Output of a DFT surrogate (not first-principles results)

crystal & symmetry & method & result \\
\hline
HfIr2Zn & #225 & ML-r2SCAN meta-GGA & R(550 nm) 52.5 % \\
La8Ga4Sn2Pd40Ru & #25 & ML-r2SCAN meta-GGA & L* 79.2 \\